Crystal, Theory, Remark, Optical constant n at 633 nm
melt-quenched amorphous W₀.₆₄Ca₀.₂₄Sr₀.₁₂O₂.₂₈, ML-r2SCAN with HSE06's shift, a learned potential made the glass; this method failed a lab check, 1.84
melt-quenched amorphous Si₀.₇₇Al₀.₂₃O₁.₈₉, ML-r2SCAN with HSE06's shift, a learned potential made the glass; this method failed a lab check, 1.49
melt-quenched amorphous silicon zirconium barium oxynitride (Si₀.₅₅Zr₀.₃Ba₀.₁₅O₁.₀₈₄N₀.₅₁), ML-r2SCAN with HSE06's shift, a learned potential made the glass; this method failed a lab check, 1.93
amorphous Hf53Ti31La16 oxide, ML-r2SCAN with HSE06's shift, a learned potential made the glass; this method failed a lab check, 2.16